Learned estimates of DFT results (not first-principles results)

Compound & Symmetry & Method & Remark & Result \\
\hline
cubic ScMoFeIn & F$\bar{4}$3m, #216 & ML-r²SCAN & probably metallic, and in good metals electrons carry most of the heat & minimum lattice thermal conductivity κ$_{min}$ 0.9 W/m-K \\
CoPt2 & Immm & ML-r²SCAN & - & unscreened intraband plasma energy 6.4 eV \\
triclinic DyYTa$_{2}$O$_{8}$ & P$\bar{1}$, #2 & ML-HSE06 & 4f levels left out & estimated electronic band gap E$_{g}$ with SOC included 5.4 eV \\
monoclinic Ru$_{2}$SnBi & P2$_{1}$/m, #11 & ML-r²SCAN & - & reflectivity for light of wavelength 550 nm 49 % \\
hexagonal ScTiIn & P6$_{3}$/mmc, #194 & ML-r²SCAN & - & plasmonic figure of merit −ε′/ε″ at 633 nm 0.1 \\
orthorhombic Na$_{9}$Al$_{3}$Sb$_{2}$As$_{4}$ & Ibam, #72 & ML-r2SCAN+rVV10 & - & mean atomic volume 24 Å3/atom \\
rhombohedral LuAl(BO$_{3}$)$_{2}$ & R$\bar{3}$, #148 & ML-r2SCAN shifted to the HSE06 gap+SOC & - & E$_{onset}$ (direct absorption, α = 1/μm) 7.4 eV \\
K3Y3PuS8 & R-3m & ML-r2SCAN+rVV10 & - & magnetisation μ$_{0M}$ 0.13 T \\